According to ML-r²SCAN+rVV10 with HSE06 band edges, the AuIn2 (111)/single-layer SnSe2 contact (remark: this method failed a lab check) has an electron barrier of 0.04 eV. According to ML-r²SCAN+rVV10 with HSE06 band edges, monolayer phosphorene on CoSi2(111) (remark: this method failed a lab check) has an electron barrier of 0.56 eV. According to ML-r²SCAN+rVV10 with HSE06 band edges, the Cu (111)/single-layer BiOBr contact (remark: this method failed a lab check) has an electron barrier of -0.41 eV. According to ML-r²SCAN+rVV10 with HSE06 band edges, monolayer GaTe on NbN(100) (remark: this method failed a lab check) has an electron barrier of 0.28 eV.